To the reader: each result here is what a machine-learned model estimates the named functional would give, not a calculation or measurement. Some random noise has been added.

Estimated binding energy (neutral pair from neutral constituents, positive = bound) for a carbon-on-oxygen substitution next to a selenium-on-oxygen substitution in bixbyite indium oxide (Ia$\bar{3}$) (ML-estimated DFT-HSE06): 1.1 eV.
Within the ML-estimated DFT-HSE06 approximation, the binding energy (positive if they attract) (between neutral defects) for the Al_i-Fe_i associate in A-La2O3 takes the value 0.9 eV.
Entry for a complex of the Sc-on-Mo substitution and an adsorbed Li atom at nearest-neighbour separation in monolayer MoSe2: ML-estimated DFT-HSE06 binding energy (drop in energy from two distant neutral defects to one neutral pair) = about 1.9 eV.
Our ML-estimated DFT-HSE06 estimate of the pair binding energy for a complex of one Al atom adsorbed on the sheet and an adsorbed Al atom at nearest-neighbour separation in monolayer MoSe2 (remark: all defects neutral) is 2.7 eV.
With the ML-estimated DFT-HSE06 functional, the binding energy E_b (positive if bound) for neutral pair from neutral constituents for the Ge–Ni complex (Ge(B)–Niᵢ) in hexagonal BN works out to 1.5 eV.
For Ag at an interstitial site next to Mn at an interstitial site in zinc-blende GaP, the pair binding energy (> 0 is attractive) for neutral pair from neutral constituents expected from ML-estimated DFT-HSE06 is 0.8 eV.
In this work, the binding energy (positive if they attract) (between neutral defects) for interstitial vanadium adjacent to Sb replacing N in GaN at the ML-estimated DFT-HSE06 level is 1.0 eV.
This section concerns a H–O defect pair (H_{i}–O_{N}) in hexagonal boron nitride, whose E_bind (neutral defects, energy released on pairing) in ML-estimated DFT-HSE06 is 2.5 eV.
Going by ML-estimated DFT-HSE06, the binding energy for neutral pair from neutral constituents (positive if bound) for the Sc_Si-Se_O complex in quartz (silica) (P3221, #154) should be 1.2 eV.
Note on the complex formed by a sulfur-on-oxygen substitution and interstitial vanadium in rhombohedral LaAlO₃ (R3̄c, rhombohedral): binding energy of the complex (neutral pair from neutral constituents, energy cost of separating the pair) with ML-estimated DFT-HSE06 is 0.4 eV.
In this work, the pair binding strength (energy by which the neutral pair lies below its separate neutral constituents) for a single Co adatom and an empty W lattice site in adjacent positions in the monolayer WS2 lattice at the ML-estimated DFT-HSE06 level is about 4.3 eV.
We report the ML-estimated DFT-HSE06 binding energy of the complex (neutral defects, energy cost of separating the pair) for the F–F complex (F_O–Fᵢ) in anatase titanium dioxide as 3.2 eV.
We report the ML-estimated DFT-HSE06 binding energy (positive if they attract) (between neutral defects) for a vacancy of Ga next to interstitial Ag in zinc-blende GaP (F-43m) as 4.65 eV.
Next is the Pd–Pd complex (Pd_i–Pd_i) in 2H-tungsten diselenide, where ML-estimated DFT-HSE06 puts the binding energy (positive if they attract) (between neutral defects) at about 1.14 eV.
The ML-estimated DFT-HSE06 result for the E_bind for neutral defects (> 0 is attractive) of the Al-Cl pair (AlC–ClC) in cubic diamond (C) is about 6.6 eV.
